At the ML-DFT (r2SCAN) level, CaHo3Sc3S8 (space group R-3m) shows a volume of 20.8 Å³/atom.
According to ML-DFT (r2SCAN), Te2W3O10 (space group #82) has a volume of 14.2 Å³/atom.
At the ML-DFT (r2SCAN) level, YbAu (space group #62) shows a volume of 23.8 Å³/atom.
According to ML-DFT (r2SCAN), La2RhRu (space group #11) has a volume of 24.0 Å³/atom.
According to ML-DFT (r2SCAN), Hf3Ti4Al2 (space group P-62m) has a volume of 18.6 Å³/atom.
At the ML-DFT (r2SCAN) level, RbCr3FeNb3O13 (space group P21) shows a volume of 12.6 Å³/atom.
According to ML-DFT (r2SCAN), VZnSiW7 (space group #164) has a volume of 14.9 Å³/atom.
At the ML-DFT (r2SCAN) level, SrCa12RuAu2 (space group #174) shows a volume of 36.3 Å³/atom.